Rough figures, taken from calculations and perturbed at random.

In this work, the (+1/0) thermodynamic transition level above the valence band edge for F at an interstitial site (F_i) in bixbyite In2O3 (Ia-3) (remark: F_i(+1) can rearrange into a lower defect; F_i can rearrange into a lower defect) at the approximate HSE06 level is about -0.16 eV.
With approximate HSE06, the 3D migration barrier for diffusion of interstitial Zn in zinc-blende BN (F-43m, neutral) (remark: At the highest saddle the closed shell isn't the lowest electronic state) is 4.53 eV.
Turning to P on Si's site next to interstitial N in 4H-SiC (P63mc), the approximate r2SCAN (+1/0) thermodynamic transition level above the valence band edge amounts to about 0.83 eV.
Evaluating the E_rel (lowest found at r = 4.78 Å, q = 0, zero at the nearest pair) for the complex formed by Zr on the In site and N on the O site (Zr_In–N_O) in bixbyite In2O3 with approximate r2SCAN gives about -0.2 eV.
For reference, the approximate r2SCAN+rVV10 with HSE06 band edges conduction band discontinuity ΔE_c (positive if higher in CrBr3) for R-3 CrBr3(0001) on P42/mnm MgSb2O6(001) is about 0.09 eV.
Approximate r2SCAN predicts the work of separation with slabs frozen at the interface geometry for the HfO2–IrRe interface (remark: a learned potential made the glass) to be 2.11 J m-2.
For reference, the approximate r2SCAN E_rel (lowest found at r = 3.73 Å, q = +1, zero at the nearest pair) for As on N's site next to C on Ga's site in wurtzite GaN (P63mc) (remark: As_N–C_Ga(+1) can rearrange into a lower defect; As_N–C_Ga can rearrange into a lower defect) is 1.94 eV.
